ML-r2SCAN+rVV10 predicts that S0.45Ge0.33Se0.22 glass (remark: a learned potential made the glass) has a formation energy of -0.25 eV/atom. ML-r2SCAN+rVV10 predicts that In0.83Sn0.11Al0.06O1.55 glass (remark: a learned potential made the glass) has a formation energy of -1.86 eV/atom. ML-r2SCAN+rVV10 gives Nb0.69Si0.31O2.34 glass (remark: a learned potential made the glass) a formation energy of -2.87 eV/atom. ML-r2SCAN+rVV10 predicts that Se0.76Sn0.14Si0.1 glass (remark: a learned potential made the glass) has a formation energy of -0.20 eV/atom. ML-r2SCAN+rVV10 gives Nb0.58H0.42 glass (2.096 g/cc) (remark: a learned potential made the glass) a formation energy of -0.09 eV/atom. ML-r2SCAN meta-GGA predicts that Zr0.66Si0.19N0.11Cu0.04 glass (remark: a learned potential made the glass) has a formation energy of -0.67 eV/atom. ML-r2SCAN meta-GGA predicts that glassy Ni0.54Al0.21Nb0.13W0.12 (remark: a learned potential made the glass) has a formation energy of -0.17 eV/atom. ML-r2SCAN+rVV10 gives W0.66Sn0.34O2.66 glass (remark: a learned potential made the glass) a formation energy of -2.08 eV/atom. ML-r2SCAN+rVV10 gives In0.39Si0.32Ga0.29O1.66 glass (remark: a learned potential made the glass) a formation energy of -2.24 eV/atom. ML-r2SCAN+rVV10 gives amorphous Al92As8 oxide (remark: a learned potential made the glass) a formation energy of -3.08 eV/atom. ML-r2SCAN meta-GGA gives glassy Ti0.5Ta0.39Cu0.11 (remark: a learned potential made the glass) a formation energy of 0.14 eV/atom. ML-r2SCAN+rVV10 predicts that Hf0.62Al0.26Zr0.12O1.87 glass (remark: a learned potential made the glass) has a formation energy of -3.61 eV/atom.